| Crystal | Symmetry | Case | Method | E$_{form}$ [eV] |
|---|---|---|---|---|
| Cu2MgSiS4 | Pmn21 | neutral S vacancy, S-rich | ML-HSE06 hybrid DFT | 3.2 |
| ZrAl3N4 | Pm-3m | neutral Zr vacancy, Zr-rich | ML-r2SCAN meta-GGA | 0.3 |